Calculated results with some random noise added

At the approximate HSE06 level, the vacancy-Zn pair (V_In–Zn_Ga) in CuAu-type As₂GaIn (ordered alloy) (remark: Zn_Ga–v_In(0) can rearrange into a lower defect; the host may rearrange around Zn_Ga–v_In(0); v_In can rearrange into a lower defect) shows a binding energy (E_F at the CBM, > 0 is attractive) of -0.35 eV.
At the approximate HSE06 level, the Si-Si pair (Si_Ga–Si_Ga) in beta-Ga₂O₃ shows a binding energy (Fermi level at the host's own trapped hole's level, > 0 is attractive) of -0.11 eV.